Q: What does ML-r2SCAN give for AsLaNi (space group P6_3/mmc)?
A: The vibrational free energy (50 K) is 24.5 meV/atom.